PtZn3 (Pm-3n), (100) surface
functional: ML-r2SCAN
surface energy: 1.22 J/m2